According to ML-r2SCAN, a LaPt/HfO2 gate stack (remark: a learned potential made the glass; this method failed a lab check) has an effective work function of 3.4 eV.